Approximate values: calculated results with some random noise added.

According to approximate DFT-HSE06, the metastable trap depth Ec − Et (0/1-) for a defect pair of Al substituting for Hf and Al substituting for Hf in monoclinic ordered Hf0.5Zr0.5O2 (Pc, monoclinic, ordered alloy) (remark: the host may rearrange around Al_Hf–Al_Hf(0)) equals about 3.57 eV.
Estimated dopant segregation energy referenced to the bulk for substitutional Sb at Ge site 4 (4 Ge nearest neighbors) in layer 2 of the a-Ti0.50(Si,Ge)0.50/Si0.5Ge0.5 interface (sample 15) (approximate r²SCAN (VASP, relaxed, spin orbit: False)): -0.9 eV.
Approximate r²SCAN (Ansatz, on a learned potential's structure, mesh ang: 24) predicts the segregation energy normalized by the number of defects for the second structural variant of the Σ9(114) boundary in tungsten with one chlorine atom occupying interstice 2 and another replacing the host atom at the loosely packed site to be about -2.8 eV.
Method: approximate DFT-r2SCAN; property: trap level Et − Ev (0/2-); structure: a defect pair of Li substituting for Ga and S substituting for O in beta-Ga2O3 (C2/m, monoclinic); value: about 1.6 eV.
